# Values estimated by a neural network (not calculations)

At the ML-r2SCAN with HSE06 band edges level, a native Se interstitial in Ag₃PSe₄ (space group Pmn2₁, no. 31) (in the growth that favours it most) (remark: further charges may be stable) shows a midgap formation energy of 1.13 eV.
According to ML-r2SCAN, Ta2CuC (space group P63/mmc) has a room-temperature resistivity of 35.9 uOhm cm.
According to ML-r2SCAN, the (30-31) surface of K3Ta7O19 (space group P63/m) has an ionization potential (IP) of 6.35 eV.
According to ML-r2SCAN, a neutral C vacancy in Cr2MnC2 (space group P21/m) (C-rich) has a formation energy of 0.73 eV.
At the ML-r2SCAN level, a PdGa/Ga₂AsSb(001) stack shows an interfacial energy of 0.82 J/m^2.
According to ML-r2SCAN, CsCe₂₄O₄₈ (space group C2/m, no. 12) has a heat of formation of -3.63 eV per atom.
At the ML-r2SCAN+U level, MnV₈Ga₂CoO₂₀ (space group P-1, no. 2) (remark: without LO-TO splitting) shows a maximum zone-center phonon frequency (no LO-TO splitting) of 756 cm⁻¹.
At the ML-r2SCAN with HSE06's shift level, amorphous Al54Si40Zr6 oxide (remark: a learned potential made the glass; this method failed a lab check) shows a predicted optical band gap (Tauc) of 5.81 eV.
According to ML-r2SCAN, Ba2Sr2Hf2Co9Ni9 (space group P-3m1) has a ħω_p of 2.38 eV.
According to ML-r2SCAN+rVV10, Sr2GaBi2S (space group P4/mmm) has a ħω_p of 4.65 eV.
According to an ML model of a learned potential, a-GeSbTeS (atomic ratio Ge:Sb:Te:S = 11:12:20:57) has a density ρ of 3.73 g cm⁻³.
According to ML-HSE06+SOC, the Cd₀.₇₅Zn₀.₂₅Se/ZnTe heterojunction, strained to Zn₀.₂₅Cd₀.₇₅Se (001) (remark: this method failed a lab check) has a conduction band offset of ZnTe with respect to Zn₀.₂₅Cd₀.₇₅Se of 1.33 eV.
At the ML-r2SCAN+rVV10 with HSE06 band edges level, monolayer PbI₂ supported on AuIn₂(111) (remark: this method failed a lab check) shows an Ec − EF at the interface of -0.10 eV.
At the ML-r2SCAN+rVV10 level, the Nb₂PtSe₂S₄(110) surface (space group C2/m, no. 12) shows a vacuum work function of 5.52 eV.
According to ML-r2SCAN with HSE06's shift, a-In₁₇Ge₈.₃Si₆.₁Sn₄.₇O₆₃.₈ (remark: a learned potential made the glass; this method failed a lab check) has a predicted optical band gap (Tauc) of 2.94 eV.
According to ML-r2SCAN, the CoZrN₂(01-12) surface (space group P3m1, no. 156) has a surface energy per unit area of 1.42 J/m^2.